## YRh5 on GaSb(110)
ML-r²SCAN with HSE06 band edges results
remark: this method failed a lab check
E_c − E_F at the interface: 0.38 eV